orthorhombic NbMgSb₇C₃ [Amm2]
functional: ML-PBEsol
electrical resistivity at 300 K: 31.8 μΩ·cm

glassy B/Ca-doped Al₂O₃ (9 cation % B and 3 cation % Ca)
functional: ML-r²SCAN
remark: a learned potential made the glass
static relative permittivity: 8.2